These calculated values have been blurred a little, so none is exact

| Crystal | Space group | Case | Functional | Remark | Result |
|---|---|---|---|---|---|
| HfZrO$_4$ | Pc, no. 7 | (C$_\text{O}$–Y$_\text{Hf}$) defect complex, long-range-ordered alloy | approximate HSE06 | - | transition level above valence band (-2/-3) 3.63 eV |
| wurtzite GaN | P63mc | Cd on Ga's site next to a vacancy of Ga | approximate HSE06 | Cd_Ga–v_Ga(+1) can rearrange into a lower defect; the host may rearrange around Cd_Ga–v_Ga(+1); Cd_Ga–v_Ga(0) can rearrange into a lower defect; the host may rearrange around Cd_Ga–v_Ga(0); Cd_Ga–v_Ga can rearrange into a lower defect | transition level above valence band (+1/0) 1.23 eV |